ML-r2SCAN+U shifted to the HSE06 gap predicts that InTiZrO6 (P21/m) has an E_onset (direct absorption, α = 1/μm) of 2.1 eV.
ML-r2SCAN+rVV10 and r2SCAN gives Dy2I3Cl3 (P-1) a polaron mass for electrons of 3.3 mₑ.